These calculated values have been blurred a little, so none is exact

Within approximate HSE06, the As_Si-Si_i complex in Si-I is found to have a binding energy with the Fermi level at the valence band's top of -0.93 eV.
Within approximate HSE06, a complex of the Al vacancy and a H atom at an interstitial site in w-AlN is found to have a +1/0 level relative to the VBM of 1.61 eV.
Within approximate HSE06, a nearest-neighbor pair of Nb substituting for Hf and Ba in place of one Hf atom in monoclinic HfO2 is found to have an energy gain upon Ba_Hf(-2) + Nb_Hf(0) → Ba_Hf–Nb_Hf(-2) of 0.27 eV.
Within approximate HSE06, the Cl_S-Cl_S complex in zinc-blende ZnS (space group F-43m) is found to have a binding energy of the complex formed via Cl_S(+1) + Cl_S(+1) → Cl_S–Cl_S(+2) of -0.97 eV.
Within approximate r2SCAN, the 0 state of the Pt interstitial in SiO2 (space group P3221) (α-quartz) is found to have a rate-limiting migration barrier (along [0 0 1]) of 0.89 eV.
A complex of a vanadium-for-silicon substitution and a hydrogen interstitial in 4H-SiC was studied in approximate HSE06, where its trap level E$_{t}$ − E$_{v}$ (2+/+) equals 0.5 eV.
Within approximate HSE06, Ga at a Ge site paired with a Si atom occupying a Ge site in rutile GeO2 is found to have a pair binding energy at total charge -1 of -0.09 eV.
Si on Ga's site next to Sn on Ga's site in monoclinic Ga2O3 was studied in approximate HSE06, where its energy released by the reaction Si_Ga(+1) + Sn_Ga(+1) → Si_Ga–Sn_Ga(+2) equals -0.59 eV.
Within approximate HSE06, N_O bound to a nearest-neighbour O vacancy in charge state +1 in rutile SnO2 is found to have an energy barrier for diffusion (excluding formation) (along [0 0 1]) of 2.38 eV.
Within approximate HSE06, the aluminum vacancy beside nitrogen at an oxygen site in rhombohedral LaAlO3 (space group R-3c) (remark: the host may rearrange around v_Al(-1)) is found to have a pair binding energy at total charge +2 of 6.01 eV.
Vanadium migration by the interstitial mechanism in SnO (space group P4/nmm) (tetragonal, charge +3) was studied in approximate r2SCAN (remark: The search reached its limit of time before it had tried every likely hop, so a lower path is likelier than usual; r2SCAN's barrier changed by +0.93 eV from the smaller supercell to the larger, so it may not be converged in the cell's size; The lowest form's or the saddle's largest moves, in the smaller cell and then in HSE06, add up to over 0.8 Å, so HSE06's value is less sure), where its ΔEm for migration in the (0 0 1) plane equals 1.71 eV.
Ga on Co moving with a neighbouring V_Co in Co (space group P63/mmc) (hcp) was studied in approximate r2SCAN, where its activation energy for migration (in all three dimensions) equals 0.63 eV.
The Sr_Hf-Y_Hf complex in HfZrO4 (space group Pc) (an ordered alloy) was studied in approximate HSE06 (remark: the host may rearrange around Sr_Hf–Y_Hf(+1)), where its +1/0 thermodynamic level (from VBM) equals 0.54 eV.
Within approximate HSE06, Mg on Sc's site next to a vacancy of O in bixbyite Sc2O3 is found to have a (+1/0) level measured from the valence band maximum of 3.58 eV.
A complex of Mg on the B site and a Mg atom occupying a B site in BN (space group F-43m) was studied in approximate HSE06, where its transition level above valence band (-1/-2) equals 1.31 eV.
Within approximate HSE06, P on Si's site next to interstitial F in zinc-blende SiGe (an ordered alloy) (remark: P_Si–F_i(+2) can rearrange into a lower defect) is found to have a +2/0 charge-state transition energy above the VBM of -0.11 eV.